Approximate values from a learned model for known or invented materials (not calculations).

Pm-3m Ca3BiN(110) grown on I4/mmm XeF2(110) was studied in ML-r2SCAN+rVV10 (remark: this method failed a lab check), where its work of separation equals 2.4 J/m^2.